ML-r²SCAN gives VZrIn4Mo2 (space group P4/mmm, tetragonal) an interband ε_2 at 0.5 eV of 47. ML-r²SCAN gives MnFePtSi (space group F-43m, cubic) an interband ε_2 at 0.5 eV of 27.4.